Estimated by a model fitted to DFT

{"compound": "alpha-quartz SiO2", "space_group": "P3221, no. 154", "system": "Sc substitutional on Si adjacent to a Sc substitutional on Si", "method": "estimated HSE", "E_b (Fermi level at the conduction band minimum, energy released on pairing) [eV]": -1.17}
{"compound": "cassiterite (SnO2)", "system": "S substitutional on O adjacent to a Ca substitutional on Sn", "method": "ML-HSE", "E_b ((Ca_Sn-S_O)^{•••••} from Ca_Sn′ + S_O^{••••••}, energy released on pairing) [eV]": 4.87}
{"compound": "2H-WS2", "space_group": "P63/mmc, no. 194", "system": "Re substitutional on W adjacent to a F substitutional on S", "method": "surrogate HSE", "E_b ((F_S-Re_W)^{•} from F_S^{×} + Re_W^{•}, energy released on pairing) [eV]": 0}
{"compound": "hexagonal GaN", "system": "F substitutional on N adjacent to an As substitutional on N", "method": "ML-estimated HSE", "E_b ((As_N-F_N)^{×} from As_N^{×} + F_N^{×}, energy released on pairing) [eV]": 0.84}
{"compound": "InGaZnO4", "space_group": "P2/m, no. 10", "system": "Sr substitutional on Zn adjacent to a Si substitutional on Ga, an ordered alloy", "method": "surrogate HSE", "E_b ((Si_Ga-Sr_Zn)^{•} from Si_Ga^{•} + Sr_Zn^{×}, energy released on pairing) [eV]": 0.18}
{"compound": "anatase TiO2", "space_group": "I41/amd, no. 141", "system": "Co in an interstitial position adjacent to a K substitutional on Ti", "method": "estimated HSE", "E_b (neutral pair from neutral constituents, energy released on pairing) [eV]": 4.38}
{"compound": "cubic In2O3", "system": "vanadium in an interstitial position adjacent to an As substitutional on In", "method": "ML-predicted HSE", "E_b (Fermi level at the conduction band minimum, energy released on pairing) [eV]": 1.31}
{"compound": "sphalerite ZnTe", "system": "Nb substitutional on Zn adjacent to a Cl substitutional on Te", "method": "estimated HSE", "E_b ((Cl_Te-Nb_Zn)^{×} from Cl_Te^{•} + Nb_Zn′, energy released on pairing) [eV]": 0.95}
{"compound": "wurtzite AlN", "space_group": "P63mc", "system": "Y on Al's site next to interstitial Na", "method": "surrogate HSE", "E_b (neutral pair from neutral constituents, energy released on pairing) [eV]": 0.35}
{"compound": "monoclinic ZrO2", "space_group": "P21/c, no. 14", "system": "Cl in an interstitial position adjacent to a W substitutional on Zr", "method": "estimated HSE", "E_b (Fermi level at the host's own trapped hole's level, energy released on pairing) [eV]": -0.48}
{"compound": "Si-I", "system": "Mn in an interstitial position adjacent to a Si vacancy", "method": "surrogate HSE", "E_b ((V_Si-Mn_i)^{×} from V_Si′ + Mn_i^{•}, energy released on pairing) [eV]": 2.86}
{"compound": "hafnon (HfSiO4)", "system": "Ti substitutional on Hf adjacent to a Ga substitutional on Hf", "method": "surrogate HSE", "E_b (neutral pair from neutral constituents, energy released on pairing) [eV]": 0.14}